Approximate values from a learned model for materials that may not exist (not simulated directly).

PtCoO2/InGaAs2 (001); ML-r2SCAN with HSE06 band edges (remark: this method failed a lab check); n-type SBH -0.02 eV
WB/AlGaN2 (0001); ML-r2SCAN with HSE06 band edges (remark: this method failed a lab check); n-type SBH 2.30 eV
ZrRh3/BeTe (001); ML-r2SCAN with HSE06 band edges (remark: this method failed a lab check); n-type SBH 1.91 eV
TiC on ZnO(000-1); ML-r2SCAN with HSE06 band edges (remark: this method failed a lab check); n-type SBH -0.15 eV
ScNi2/4H-SiC (0001); ML-r2SCAN with HSE06 band edges (remark: this method failed a lab check); n-type SBH 1.40 eV
Ti2Pd on Si(001); ML-r2SCAN with HSE06 band edges (remark: this method failed a lab check); n-type SBH 0.31 eV
GdSi on AlN(0001); ML-r2SCAN with HSE06 band edges (remark: this method failed a lab check; 4f levels left out); n-type SBH 1.94 eV
ZrOs2 on Cd2SeTe(110); ML-r2SCAN with HSE06 band edges (remark: this method failed a lab check); n-type SBH -0.34 eV